Surrogate-model predictions

Crystal; Theory; Remark; Result
tetragonal CuAl2(211)/trigonal Rb2PtC2(10-10) interface; ML-predicted r2SCAN+rVV10; this method failed a lab check: work of separation; interface separation energy 0.42 J m⁻²
cubic YB12(110)/cubic FeRh(110) interface; ML-predicted r2SCAN+rVV10; -; interface separation energy 4.59 J m⁻²
Fd-3m C(111) on P63/mmc InSe(0001); ML-predicted r2SCAN+rVV10; -; interface separation energy 1.51 J m⁻²
cubic InP(100)/tetragonal Cu2CdSiTe4(001) interface; ML-predicted r2SCAN+rVV10; -; interface separation energy 1.09 J m⁻²
monoclinic As2Te3(001)/tetragonal CuGaS2(110) interface; ML-predicted r2SCAN+rVV10; -; interface separation energy 0.34 J m⁻²
cubic LiBr(110)/orthorhombic MoO3(100) interface; ML-predicted r2SCAN+rVV10; -; interface separation energy 0.26 J m⁻²
P-421c Pd4Se(100) on R-3 ZnTiO3(0001); ML-predicted r2SCAN+rVV10; this method failed a lab check: work of separation; interface separation energy 1.42 J m⁻²
P4/nmm HfSiS(001) on P4/nmm Ta2Se(001); ML-predicted r2SCAN+rVV10; -; interface separation energy 0.59 J m⁻²
TiO2(110) (P42/mnm)/orthorhombic AlO2H(100) interface; ML-predicted r2SCAN+rVV10; -; interface separation energy 0.36 J m⁻²
Pm-3m KMgF3(100) on Fm-3m Li2O(111); ML-predicted r2SCAN+rVV10; -; interface separation energy 0.87 J m⁻²
body-centered cubic Mo(100)/monoclinic Sr2Ru3O10(10-1) interface; ML-predicted r2SCAN+rVV10; -; interface separation energy 4.67 J m⁻²
R-3m Pt3Te4(0001) on P6/mmm CoSn(0001); ML-predicted r2SCAN+rVV10; -; interface separation energy 1.52 J m⁻²
hexagonal Cd(0001)/tetragonal TaO2(110) interface; ML-predicted r2SCAN+rVV10; -; interface separation energy 0.77 J m⁻²
trigonal Ti6O(0001)/hexagonal Na3P(0001) interface; ML-predicted r2SCAN+rVV10; this method failed a lab check: work of separation; interface separation energy 1.15 J m⁻²
Fm-3m LiBr(110) on P42/mnm MgF2(100); ML-predicted r2SCAN+rVV10; -; interface separation energy 0.45 J m⁻²
C15 PrPt2(110)/orthorhombic perovskite GdGaO3(100) interface; ML-predicted r2SCAN+rVV10; this method failed a lab check: work of separation; interface separation energy 2.19 J m⁻²
hexagonal WC(10-10)/hexagonal Li3P(0001) interface; ML-predicted r2SCAN+rVV10; this method failed a lab check: work of separation; interface separation energy 0.95 J m⁻²
monoclinic Ti8Se3(001)/cubic NaCl(110) interface; ML-predicted r2SCAN+rVV10; this method failed a lab check: work of separation; interface separation energy 0.71 J m⁻²
Cu(111) on Zr-ended SrZrO3(010) (orthorhombic perovskite structure); ML-predicted r2SCAN+rVV10; this method failed a lab check: a work of adhesion's change between two substrates; work of interfacial separation per unit area 1.15 J m⁻²
δ-TaNi3(001)/hexagonal MoC(10-10) interface; ML-predicted r2SCAN+rVV10; -; interface separation energy 5 J m⁻²
Al(001)/ZrSiO4(101) (zircon type); ML-predicted r2SCAN+rVV10; this method failed a lab check: a work of adhesion's change between two substrates; work of interfacial separation per unit area 1.39 J m⁻²
rhombohedral Pt2Te3(0001)/bct In(101) interface; ML-predicted r2SCAN+rVV10; -; interface separation energy 0.56 J m⁻²
cubic YSe(100)/rhombohedral Th3N4(0001) interface; ML-predicted r2SCAN+rVV10; this method failed a lab check: work of separation; interface separation energy 1.06 J m⁻²
fcc Cu(110)/tetragonal K2HgO2(110) interface; ML-predicted r2SCAN+rVV10; this method failed a lab check: work of separation; interface separation energy 1.35 J m⁻²